Predictions of a model fitted to DFT for real and hypothetical materials

YB2 on Ga2AsP(001) / ML-r²SCAN / interface energy: 0.15 J/m²
Ti2FeNiBi2 in I-42d / ML-r²SCAN / static permittivity: 38.6
nickel tin oxide (Ni$_2$SnO$_4$) in Fd-3m / ML-r²SCAN / energy of formation: -1.43 eV/atom
Pb$_2$Pt(CN)$_4$ in P2$_1$/c / ML-r²SCAN (remark: without LO-TO splitting) / top optical phonon: 2291 cm-1
TeP$_2$S$_6$ in P1 / ML-r2SCAN+rVV10 / mean electron mass: 1.39 m_e
scandium aluminum bismuth oxide (Sc$_2$AlBiO$_6$) in I4$_1$/a / ML-r²SCAN / electronic permittivity by r2SCAN: 5.02
2L-TaOBi$_2$ / ML-r2SCAN+rVV10 (remark: this method failed a lab check) / work of separation: 0.383 J/m²
thallium barium iridium nitride (Tl$_2$BaIrN$_4$) in I-42m / ML-HSEsol (remark: without LO-TO splitting) / top optical phonon: 1001 cm-1
Au5Bi6 in C2/m / ML-r2SCAN+rVV10 / energy of formation: 0.04 eV/atom
Ga$_{0.5625}$In$_{0.4375}$As/InAs heterojunction, strained to In$_{0.25}$Ga$_{0.75}$As (001) / ML-HSE06 with spin–orbit coupling (remark: this method failed a lab check) / electron barrier from the first layer into the second: -0.23 eV
ordered CsZrAgTe$_{1.5}$Se$_{0.5}$S in Cmcm / ML-r²SCAN / energy of formation: -1.18 eV/atom
(NO2)Zr6(SO4)5F15 in P1 / ML-r²SCAN / shear modulus: 9.4 GPa
amorphous Y55Zr28Si13Ti4 oxide / ML-r2SCAN with HSE06's shift (remark: a learned potential made the glass; this method failed a lab check) / predicted Tauc gap: 4.91 eV
ML SnO/Sn(100) / ML-r2SCAN+rVV10 / unrelaxed work of separation: 0.36 J/m²
a-TiO$_2$-B$_2$O$_3$-La$_2$O$_3$ (molar ratio 59.2:28.2:12.7) / ML-r2SCAN with HSE06's shift (remark: a learned potential made the glass; this method failed a lab check) / predicted Tauc gap: 4.30 eV
Pnnm In$_4$Te$_3$(100)/C2/c V$_2$Se$_9$(110) heterointerface / ML-r2SCAN+rVV10 with HSE06 band edges / valence offset (film less substrate): 0.75 eV